All results below come from a machine-learned surrogate that estimates what the named method would give; none is a calculation or measurement. Some random noise has been added.

For tungsten at an interstitial site at the CoAl/Si(001) interface (remark: an idealized interface), we find the estimated r2SCAN meta-GGA interface segregation energy to be -3.3 eV.
Going by estimated r2SCAN meta-GGA, the segregation energy for the In/Ge(111) interface with a single manganese interstitial (remark: an idealized interface) should be -2.1 eV.
When a single beryllium atom replacing Si where Pd (fcc) meets Si(111) (remark: an idealized interface) is treated with estimated r2SCAN meta-GGA, the best-site segregation energy is about -1.9 eV.
Note that the estimated r2SCAN meta-GGA interface segregation energy (lowest-energy interface site minus semiconductor bulk site) for an extra niobium atom between lattice sites at the Pd2Ge/SiGe(001) interface (remark: an idealized interface) is -1.7 eV.
